Machine-learning estimates, not calculations

Crystal; Symmetry; System; Functional; Remark; Transition level below conduction band (0/-1) [eV]
α-alumina; R-3c; Ga–Cl defect pair (Ga_O–Cl_O); ML-predicted HSE06 hybrid DFT; shallow levels aren't counted; 2.22